Crystal	Space group	Case	Method	Energy to exchange two nearby atoms [eV]
Mg$_3$Co$_3$SiGe$_2$	P4/nmm	Co–Mg antisite pair, charge: 0	ML-r²SCAN	2.15